Compound; Space group; System; Functional; Result
NaMgSb; P6₃mc; -; ML-DFT (r2SCAN); average lattice thermal conductivity κL at 300 K without isotope scattering (Boltzmann transport equation, r2SCAN) 2.20 W/(m·K)
MgSi3S2; R-3m; temperature: 300; ML-DFT (r2SCAN); average lattice thermal conductivity κL at 300 K without isotope scattering (Boltzmann transport equation, r2SCAN) 17.6 W/(m·K)
MgBe₃Se₄; P2/m; temperature: 300; ML-DFT (r2SCAN); average lattice thermal conductivity κL at 300 K without isotope scattering (Boltzmann transport equation, r2SCAN) 15.2 W/(m·K)
KAu₃₁S₁₆; R3̄m; -; ML-r2SCAN+rVV10; average lattice thermal conductivity κL at 300 K without isotope scattering (Boltzmann transport equation, r2SCAN) 0.67 W/(m·K)
Sn₂NiO₄; C2/m; at 300 K; ML-r2SCAN+U; isotopically pure κph 9.1 W/(m·K)
V2MoO8; P-3m1; at 300 K; ML-DFT (r2SCAN); isotopically pure κph 4.7 W/(m·K)
PoPt2O6; Pbca; at 300 K; ML-r2SCAN+rVV10; isotopically pure κph 12.9 W/(m·K)
MoPTe₃; P2₁/c; temperature: 300; ML-DFT (r2SCAN); average lattice thermal conductivity κL at 300 K without isotope scattering (Boltzmann transport equation, r2SCAN) 3.18 W/(m·K)